Estimated by a model fitted to DFT

Pm-3m LaPd3(111) on P-3m1 La2O3(0001) was studied in ML-estimated r2SCAN+rVV10 (remark: this method failed a lab check: work of separation), where its work of interfacial separation equals 1.1 J m-2.
a Pbca ZnAs(100)/P-3m1 MgI2(0001) stack was studied in ML-estimated r2SCAN+rVV10, where its work of interfacial separation equals 0.2 J m-2.
Within ML-estimated r2SCAN+rVV10, a Pna21 ZnGeN2(100)/P63mc AlN(10-10) stack is found to have a work of interfacial separation of 4.7 J m-2.
Within ML-estimated r2SCAN+rVV10, a P-62m TaN(10-10)/Pm-3m FeRh(100) stack is found to have a work of interfacial separation of 4.8 J m-2.
a Cmcm ZrSi2(010)/Pnma PtSi(100) stack was studied in ML-estimated r2SCAN+rVV10, where its work of interfacial separation equals 3.7 J m-2.
Sn(100) in contact with baddeleyite-type ZrO2(001) was studied in ML-estimated r2SCAN+rVV10 (remark: this method failed a lab check: a work of adhesion's change between two substrates), where its work of separation (WoS) equals 0.6 J m-2.
a Pnma BaCl2(100)/Fm-3m PbTe(100) stack was studied in ML-estimated r2SCAN+rVV10, where its work of interfacial separation equals 0.5 J m-2.
Within ML-estimated r2SCAN+rVV10, Ga(010) in contact with TaC(001) (remark: this method has passed no lab check, and failed one on pairs that react) is found to have a work of separation (WoS) of 1.6 J m-2.